A fitted model's guesses for known or invented materials (not first-principles results):

We ran ML-r²SCAN on Zn₂La₉ [Pc, No. 7] and found that its lowest bulk plasmon energy is 10 eV. We ran ML-r2SCAN + spin-orbit coupling on C₈H₆GaCl₂O [P-1, No. 2] and found that its r²SCAN energy gap with spin-orbit interaction is 3.2 eV.